Neural-network predictions for real and hypothetical materials (not first-principles results).

Calculations on amorphous Si69Fe22B9 oxynitride with 12% N with ML-r2SCAN (remark: a learned potential made the glass) yield a static dielectric constant of 5.34.
Calculations on amorphous Zr81Ga19 oxide with ML-r2SCAN (remark: a learned potential made the glass) yield a static dielectric constant of 21.6.
Calculations on glassy 58.5TiO₂·39GeO₂·2.6Ta₂O₅ with ML-r2SCAN (remark: a learned potential made the glass) yield a static dielectric constant of 15.7.
With ML-r2SCAN, we obtain for glassy Sn₅₃Se₄₇ (remark: a learned potential made the glass) a static dielectric constant of 31.5.
With ML-r2SCAN, we obtain for amorphous S64Ge29Sn7 oxide (remark: a learned potential made the glass) a static dielectric constant of 6.52.
With ML-r2SCAN, we obtain for glassy Si₇₈C₂₂ (at.%, 2.525 g/cc) (remark: a learned potential made the glass) a static dielectric constant of 18.2.
Calculations on glassy 42.9Bi₂O₃·42.9SiO₂·14.3TiO₂ with ML-r2SCAN (remark: a learned potential made the glass) yield a static dielectric constant of 19.6.
With ML-r2SCAN, we obtain for glassy 24.4Y₂O₃·35.9HfO₂·35.9SiO₂·3.8Ta₂O₅ (remark: a learned potential made the glass) a static dielectric constant of 14.0.
With ML-r2SCAN, we obtain for glassy 36Al₂O₃·48.5MgO·11B₂O₃·4.4SiO₂ (remark: a learned potential made the glass) a static dielectric constant of 7.9.
Calculations on glassy Si₀.₈Mg₀.₁₅B₀.₀₅O₀.₇₈₃N₀.₆₉₅ with ML-r2SCAN (remark: a learned potential made the glass) yield a static dielectric constant of 6.96.
Calculations on glassy Al₀.₅₄Zr₀.₄₆O₁.₂₅₈N₀.₃₁₅ with ML-r2SCAN (remark: a learned potential made the glass) yield a static dielectric constant of 16.8.
With ML-r2SCAN, we obtain for amorphous La52Co48 oxide (remark: a learned potential made the glass) a static dielectric constant of 20.4.
With ML-r2SCAN, we obtain for glassy 57.5Ga₂O₃·42.5ZrO₂ (remark: a learned potential made the glass) a static dielectric constant of 14.2.
With ML-r2SCAN, we obtain for glassy Ga₂₂B₅Se₇₃ (remark: a learned potential made the glass) a static dielectric constant of 10.6.
With ML-r2SCAN, we obtain for glassy Zn₂₄Ge₅₃Se₂₃ (remark: a learned potential made the glass) a static dielectric constant of 19.4.
Calculations on glassy 45B₂O₃·34Nb₂O₅·21Al₂O₃ with ML-r2SCAN (remark: a learned potential made the glass) yield a static dielectric constant of 9.0.
Calculations on glassy 55Al₂O₃·45SrO with ML-r2SCAN (remark: a learned potential made the glass) yield a static dielectric constant of 9.5.
With ML-r2SCAN, we obtain for amorphous C39Si56H5 at 2.649 g/cm³ (remark: a learned potential made the glass) a static dielectric constant of 14.0.
With ML-r2SCAN, we obtain for glassy Sc₃₀Se₇₀ (at.%) (remark: a learned potential made the glass) a static dielectric constant of 18.0.
Calculations on glassy 49BaO·42SiO₂·9ZrO₂ with ML-r2SCAN (remark: a learned potential made the glass) yield a static dielectric constant of 11.7.
With ML-r2SCAN, we obtain for amorphous Zn59In30Ge11 oxide (remark: a learned potential made the glass) a static dielectric constant of 13.5.
Calculations on amorphous Si31Sc30Al25Fe14 oxide with ML-r2SCAN (remark: a learned potential made the glass) yield a static dielectric constant of 9.8.
With ML-r2SCAN, we obtain for glassy Si₀.₇₆Hf₀.₂₄O₁.₆₆N₀.₂₂₆ (remark: a learned potential made the glass) a static dielectric constant of 6.58.
Calculations on glassy (HfO₂)₀.₇(GeO₂)₀.₃ with ML-r2SCAN (remark: a learned potential made the glass) yield a static dielectric constant of 15.0.
Calculations on glassy Y₆₂H₃₈ (1.797 g/cc) with ML-r2SCAN (remark: a learned potential made the glass) yield a static dielectric constant of 14.3.
Calculations on glassy 59Ta₂O₅·41B₂O₃ with ML-r2SCAN (remark: a learned potential made the glass) yield a static dielectric constant of 12.2.
Calculations on amorphous Sb21Sn15Se64 with ML-r2SCAN (remark: a learned potential made the glass) yield a static dielectric constant of 25.8.
With ML-r2SCAN, we obtain for glassy 67.5SiO₂·17.2La₂O₃·10.2B₂O₃·5.1ZrO₂ (remark: a learned potential made the glass) a static dielectric constant of 9.4.
With ML-r2SCAN, we obtain for amorphous Sb22Se78 (remark: a learned potential made the glass) a static dielectric constant of 18.3.
Calculations on glassy 30.2La₂O₃·24.8Al₂O₃·45CaO with ML-r2SCAN (remark: a learned potential made the glass) yield a static dielectric constant of 16.9.
Calculations on glassy Al₀.₄₅Hf₀.₃₃Zr₀.₂₂O₁.₃₈₁N₀.₂₆₃ with ML-r2SCAN (remark: a learned potential made the glass) yield a static dielectric constant of 16.7.
With ML-r2SCAN, we obtain for amorphous Si23Te33In44 (remark: a learned potential made the glass) a static dielectric constant of 24.7.